{"compound": "glassy SiO2-Na2O-Li2O (molar ratio 67.5:27.8:4.6)", "method": "ML-r2SCAN+rVV10", "remark": "a learned potential made the glass", "ΔEf [eV per atom]": -2.71}
{"compound": "glassy Zr0.82Al0.18O1.44N0.32", "method": "ML-r2SCAN+rVV10", "remark": "a learned potential made the glass", "ΔEf [eV per atom]": -3.20}
{"compound": "glassy ZrO2-SiO2-Al2O3 (molar ratio 65.2:27.8:7)", "method": "ML-r2SCAN+rVV10", "remark": "a learned potential made the glass", "ΔEf [eV per atom]": -3.41}
{"compound": "glassy W85H10N5 (density 2.346 g/cm³)", "method": "ML-r2SCAN+rVV10", "remark": "a learned potential made the glass", "ΔEf [eV per atom]": 0.49}
{"compound": "glassy HfO2-Al2O3-ZrO2-SiO2 (molar ratio 72.8:8.7:12:6.5)", "method": "ML-r2SCAN+rVV10", "remark": "a learned potential made the glass", "ΔEf [eV per atom]": -3.60}
{"compound": "glassy Si40Se31Al29", "method": "ML-r2SCAN+rVV10", "remark": "a learned potential made the glass", "ΔEf [eV per atom]": -0.42}
{"compound": "glassy Sn45Se32Te23", "method": "ML-r2SCAN+rVV10", "remark": "a learned potential made the glass", "ΔEf [eV per atom]": -0.20}
{"compound": "glassy Mg31H27C23Co19 (density 1.775 g/cm³)", "method": "ML-r2SCAN+rVV10", "remark": "a learned potential made the glass", "ΔEf [eV per atom]": 0.12}
{"compound": "glassy Ta2O5-Al2O3-SiO2 (molar ratio 76.4:12.3:11.3)", "method": "ML-r2SCAN+rVV10", "remark": "a learned potential made the glass", "ΔEf [eV per atom]": -3.03}
{"compound": "amorphous Te79Si21 oxide", "method": "ML-r2SCAN+rVV10", "remark": "a learned potential made the glass", "ΔEf [eV per atom]": -1.45}
{"compound": "amorphous Sb48Si41W11 oxide", "method": "ML-r2SCAN+rVV10", "remark": "a learned potential made the glass", "ΔEf [eV per atom]": -2.11}
{"compound": "glassy In2O3-Na2O-WO3 (molar ratio 71.8:10:18.2)", "method": "ML-r2SCAN+rVV10", "remark": "a learned potential made the glass", "ΔEf [eV per atom]": -1.86}
{"compound": "glassy P2O5-Y2O3 (molar ratio 64:36)", "method": "ML-r2SCAN+rVV10", "remark": "a learned potential made the glass", "ΔEf [eV per atom]": -2.96}
{"compound": "glassy HfO2-Nb2O5-TeO2 (molar ratio 79.8:9.3:10.9)", "method": "ML-r2SCAN+rVV10", "remark": "a learned potential made the glass", "ΔEf [eV per atom]": -3.32}
{"compound": "glassy Ta2O5-SiO2-ZrO2 (molar ratio 29:36.1:34.8)", "method": "ML-r2SCAN+rVV10", "remark": "a learned potential made the glass", "ΔEf [eV per atom]": -3.16}
{"compound": "amorphous Si59Ni41 oxynitride with 36% N", "method": "ML-r2SCAN+rVV10", "remark": "a learned potential made the glass", "ΔEf [eV per atom]": -1.86}
{"compound": "glassy MgO-WO3-HfO2 (molar ratio 48:30:22)", "method": "ML-r2SCAN+rVV10", "remark": "a learned potential made the glass", "ΔEf [eV per atom]": -2.85}
{"compound": "glassy ZnO-In2O3-SiO2 (molar ratio 55:17:28.1)", "method": "ML-r2SCAN+rVV10", "remark": "a learned potential made the glass", "ΔEf [eV per atom]": -2.04}
{"compound": "amorphous Fe51W30Co7Si12", "method": "ML-DFT (r2SCAN)", "remark": "a learned potential made the glass", "ΔEf [eV per atom]": 0.17}
{"compound": "glassy Ta54Sb46", "method": "ML-r2SCAN+rVV10", "remark": "a learned potential made the glass", "ΔEf [eV per atom]": 0.06}
{"compound": "melt-quenched amorphous Nb95In4Ga1", "method": "ML-r2SCAN+rVV10", "remark": "a learned potential made the glass", "ΔEf [eV per atom]": 0.14}
{"compound": "glassy SiO2-TiO2-HfO2 (molar ratio 48:37:15)", "method": "ML-r2SCAN+rVV10", "remark": "a learned potential made the glass", "ΔEf [eV per atom]": -3.18}
{"compound": "amorphous Fe65Zr12Ta13Si10", "method": "ML-DFT (r2SCAN)", "remark": "a learned potential made the glass", "ΔEf [eV per atom]": -0.02}
{"compound": "amorphous Hf45Si39Sc16 oxide", "method": "ML-r2SCAN+rVV10", "remark": "a learned potential made the glass", "ΔEf [eV per atom]": -3.41}
{"compound": "glassy Sb25Si25Te50", "method": "ML-r2SCAN+rVV10", "remark": "a learned potential made the glass", "ΔEf [eV per atom]": 0.05}
{"compound": "amorphous Fe56B44 oxide", "method": "ML-r2SCAN+rVV10", "remark": "a learned potential made the glass", "ΔEf [eV per atom]": -2.30}
{"compound": "glassy Ta0.76Sr0.14Si0.1O0.96N0.85", "method": "ML-r2SCAN+rVV10", "remark": "a learned potential made the glass", "ΔEf [eV per atom]": -2.22}
{"compound": "glassy ZrO2-SiO2 (molar ratio 65:35)", "method": "ML-r2SCAN+rVV10", "remark": "a learned potential made the glass", "ΔEf [eV per atom]": -3.39}
{"compound": "glassy Al2O3-MgO (molar ratio 62.6:37.4)", "method": "ML-r2SCAN+rVV10", "remark": "a learned potential made the glass", "ΔEf [eV per atom]": -3.18}
{"compound": "glassy As55Te26S19", "method": "ML-r2SCAN+rVV10", "remark": "a learned potential made the glass", "ΔEf [eV per atom]": 0.07}
{"compound": "glassy La2O3-ZrO2-Ta2O5 (molar ratio 38.5:46.2:15.4)", "method": "ML-r2SCAN+rVV10", "remark": "a learned potential made the glass", "ΔEf [eV per atom]": -3.63}
{"compound": "melt-quenched amorphous Co37P37Ni26", "method": "ML-DFT (r2SCAN)", "remark": "a learned potential made the glass", "ΔEf [eV per atom]": -0.31}